# Predictions of a model fitted to DFT (not first-principles results)

| Compound | Space group | Functional | Result |
|---|---|---|---|
| Sc3Pt2Ga3 | P-62m | ML-r2SCAN, quasi-harmonic to first order | mean linear thermal expansion at 300 K by r2SCAN 13 10⁻⁶/K |
| TiN (titanium nitride) | Fm-3m, no. 225 | ML-r²SCAN | mean linear thermal expansion at 300 K 7 ppm/K |
| intermetallic LuPt2 | Fd-3m, no. 227 | ML-r2SCAN, quasi-harmonic to first order | mean linear thermal expansion at 300 K by r2SCAN 10 10⁻⁶/K |
| TmTi2V4Te9 (thulium titanium vanadium telluride) | I-4m2, no. 119 | ML-r2SCAN+rVV10, quasi-harmonic to first order | mean linear thermal expansion at 300 K by r2SCAN 12 10⁻⁶/K |
| Ca3Si2SnIr3 | Pnma, no. 62 | ML-r²SCAN | mean linear thermal expansion at 300 K 10 ppm/K |
| Er3Zn6Cu13Ge6 (erbium zinc copper germanide) | P2/c, no. 13 | ML-r2SCAN, quasi-harmonic to first order | mean linear thermal expansion at 300 K by r2SCAN 17 10⁻⁶/K |
| CaIr6B4 | P6/mmm | ML-r2SCAN, quasi-harmonic to first order | mean linear thermal expansion at 300 K by r2SCAN 6 10⁻⁶/K |
| NaC4 (sodium carbide) | Immm, no. 71 | ML-r2SCAN+rVV10, quasi-harmonic to first order | mean linear thermal expansion at 300 K by r2SCAN 24 10⁻⁶/K |
| V3NiPb | Pm-3m | ML-r2SCAN, quasi-harmonic to first order | mean linear thermal expansion at 300 K by r2SCAN 11 10⁻⁶/K |
| intermetallic Mg2In6Sn | P-1, no. 2 | ML-r²SCAN | mean linear thermal expansion at 300 K 22 ppm/K |
| Ba3Lu4O9 | R3 | ML-r²SCAN | mean linear thermal expansion at 300 K 9 ppm/K |
| Al5C3N | P63/mmc, no. 194 | ML-r²SCAN | mean linear thermal expansion at 300 K 6 ppm/K |
| Hf6Ni16Ge7 (hafnium nickel germanide) | Fm-3m, no. 225 | ML-r2SCAN, quasi-harmonic to first order | mean linear thermal expansion at 300 K by r2SCAN 10 10⁻⁶/K |
| La3CrS6 | Pnnm | ML-r2SCAN+rVV10, quasi-harmonic to first order | mean linear thermal expansion at 300 K by r2SCAN 11 10⁻⁶/K |
| Y2Si2Ni5B2 | I4/mmm | ML-r2SCAN, quasi-harmonic to first order | mean linear thermal expansion at 300 K by r2SCAN 10 10⁻⁶/K |
| Co2PdGa | Pmm2 | ML-r2SCAN, quasi-harmonic to first order | mean linear thermal expansion at 300 K by r2SCAN 14 10⁻⁶/K |
| Y9Zn4Ir8 | Cm | ML-r2SCAN, quasi-harmonic to first order | mean linear thermal expansion at 300 K by r2SCAN 10 10⁻⁶/K |
| YNiSi (yttrium nickel silicide) | P-62m, no. 189 | ML-r2SCAN, quasi-harmonic to first order | mean linear thermal expansion at 300 K by r2SCAN 12 10⁻⁶/K |
| Ti7TaN8 (titanium tantalum nitride) | Fm-3m, no. 225 | ML-r²SCAN | mean linear thermal expansion at 300 K 7 ppm/K |
| intermetallic CaCo4Pt8 | I4/mmm, no. 139 | ML-r2SCAN, quasi-harmonic to first order | mean linear thermal expansion at 300 K by r2SCAN 11 10⁻⁶/K |
| LiZn6Se (lithium zinc selenide) | P63/mmc, no. 194 | ML-r2SCAN, quasi-harmonic to first order | mean linear thermal expansion at 300 K by r2SCAN 25 10⁻⁶/K |
| Ti3W7N12 (titanium tungsten nitride) | P-31m, no. 162 | ML-r2SCAN, quasi-harmonic to first order | mean linear thermal expansion at 300 K by r2SCAN 5 10⁻⁶/K |
| Ag3SbSe4 | Pm, no. 6 | ML-r²SCAN | mean linear thermal expansion at 300 K 14 ppm/K |
| Na5Ce3S8 (sodium cerium sulfide) | R-3m, no. 166 | ML-r²SCAN | mean linear thermal expansion at 300 K 21 ppm/K |
| CdAl2S4 | Pc | ML-r2SCAN, quasi-harmonic to first order | mean linear thermal expansion at 300 K by r2SCAN 7 10⁻⁶/K |
| Sn3O (tin oxide) | R32, no. 155 | ML-r2SCAN, quasi-harmonic to first order | mean linear thermal expansion at 300 K by r2SCAN 14 10⁻⁶/K |
| YTiGe (yttrium titanium germanide) | P4/nmm, no. 129 | ML-r²SCAN | mean linear thermal expansion at 300 K 10 ppm/K |
| Ca6Ba7O16 (calcium barium oxide) | P1, no. 1 | ML-r²SCAN | mean linear thermal expansion at 300 K 14 ppm/K |
| intermetallic RhPd3Pt8 | P1, no. 1 | ML-r2SCAN, quasi-harmonic to first order | mean linear thermal expansion at 300 K by r2SCAN 10 10⁻⁶/K |
| Na6ZnO4 | P63mc | ML-r2SCAN, quasi-harmonic to first order | mean linear thermal expansion at 300 K by r2SCAN 20 10⁻⁶/K |
| intermetallic Y4PtPd12 | Im-3m, no. 229 | ML-r2SCAN, quasi-harmonic to first order | mean linear thermal expansion at 300 K by r2SCAN 12 10⁻⁶/K |
| intermetallic Au2Pd | I4/mmm, no. 139 | ML-r²SCAN | mean linear thermal expansion at 300 K 15 ppm/K |